Compound & Symmetry & Theory & Im ε_inter at ħω = 0.75 eV \\
\hline
HfTiRhIr & F-43m & ML-r2SCAN meta-GGA & 40.1 \\
Mg-Pd-Al compound Mg5Pd4Al6 & Immm & ML-r2SCAN meta-GGA & 71 \\
SrMgRh & P4/nmm & ML-r2SCAN meta-GGA & 25.6 \\
Sr4La10Mg4NiAg & P42/n & ML-r2SCAN meta-GGA & 51.1 \\
strontium scandium hafnium phosphide Sr3ScHf2P6 & C2/m & ML-r2SCAN meta-GGA & 6.9 \\
Mn-Co-Ir compound MnCo2Ir & P4/mmm & ML-r2SCAN meta-GGA & 43.3 \\
CaMnSi2SnRh2 & Cmm2 & ML-r2SCAN meta-GGA & 37.4 \\
Nb6Zn6SiPd3Ru2 & Cm & ML-r2SCAN meta-GGA & 51 \\
W-Ni-Sn compound WNi4Sn4 & I4/mmm & ML-r2SCAN meta-GGA & 44.0 \\
Mg2Pd3Fe2 & Cmmm & ML-r2SCAN meta-GGA & 45.9 \\
titanium gallium silicide TiGa2Si2 & I4/mmm & ML-r2SCAN meta-GGA & 40.9 \\
ScTiAl10Co2Ru & P-6m2 & ML-r2SCAN meta-GGA & 40.1 \\
AuTe2Li & Cm & ML-r²SCAN+rVV10 & 6.2 \\
Sr4InCu & Pbca & ML-r2SCAN meta-GGA & 37.9 \\
CaTa15NbCuSi2Ir & I4mm & ML-r2SCAN meta-GGA & 62 \\
Mg7Sc2InAg53Au2 & C2 & ML-r2SCAN meta-GGA & 72 \\
Sc3Mn5As3S11 & P6_3/mmc & ML-r2SCAN meta-GGA & 8.3 \\
V-Fe-Rh compound VFeRh & I4mm & ML-r2SCAN meta-GGA & 53 \\
Y5Ge2Si & I4/mcm & ML-r2SCAN meta-GGA & 28.4 \\
Co2NiSi & I-4m2 & ML-r2SCAN meta-GGA & 29.8 \\
ScNi4Au & Cmmm & ML-r2SCAN meta-GGA & 56 \\
Nb-Pd-Au compound Nb3PdAu & I4mm & ML-r2SCAN meta-GGA & 49.1 \\
Y-Ni-Sn compound YNi2Sn3 & I4/mmm & ML-r2SCAN meta-GGA & 35.7 \\
calcium rhodium iridium phosphide CaRhIrP2 & C2/m & ML-r2SCAN meta-GGA & 23.7 \\